ZnCuK2F6 [P4/mmm]; ML-r²SCAN; ω_p: 1.56 eV
Ni6Ir [C2/c]; ML-r2SCAN, from the Fermi surface; mean plasma frequency: 4.75 eV
ZnZrGe2 [P4/nmm]; ML-r²SCAN; ω_p: 2.90 eV
Ir3BaAs2 [C2/m]; ML-r²SCAN; ω_p: 2.41 eV
InAl5Mg4La4CaBa2 [P2/m]; ML-r²SCAN; ω_p: 2.11 eV
IrNi34Fe6Nb5Y4 [Immm]; ML-r²SCAN; ω_p: 2.12 eV
Ga2PdCa5 [I4/mcm]; ML-r²SCAN; ω_p: 2.41 eV
Fe3Cr2VTi [Fm-3m]; ML-r²SCAN; ω_p: 3.60 eV
ScIn2Sn [P4mm]; ML-r²SCAN; ω_p: 5.31 eV
Ag2Ba5N [Fmmm]; ML-r2SCAN+rVV10; ω_p: 1.89 eV
Hf5Th2In2Si4Ni6 [Imma]; ML-r²SCAN; ω_p: 2.08 eV
Li2Cu5Si6Ni5 [P6_3/mcm]; ML-r²SCAN; ω_p: 4.18 eV
Ag2Al2ZrMg2Th [R3m]; ML-r²SCAN; ω_p: 3.12 eV
Zr2Pd3Pt3 [Pmmm]; ML-r2SCAN, from the Fermi surface; mean plasma frequency: 2.36 eV
Ga3NbB2 [P3m1]; ML-r²SCAN; ω_p: 5.16 eV
CdIrMnTa [F-43m]; ML-r²SCAN; ω_p: 3.03 eV
Y2RuIrGe2 [Pmc21]; ML-r²SCAN; ω_p: 2.44 eV
CuAsSe4 [C2/m]; ML-r2SCAN+rVV10; ω_p: 2.99 eV
Yb2Zn12Cu21Ge3C [P1]; ML-r²SCAN; ω_p: 3.60 eV
PdIr11Sn26Al4Ca6 [P31m]; ML-r²SCAN; ω_p: 2.37 eV
GaMg3La4 [P4/mmm]; ML-r²SCAN; ω_p: 2.60 eV
Be2CuPt4 [I4/mmm]; ML-r²SCAN; ω_p: 6.31 eV
NiFeMn2AsP3 [P1]; ML-r²SCAN; ω_p: 1.52 eV
LaRhAl2 [Cmcm]; ML-r²SCAN; ω_p: 3.85 eV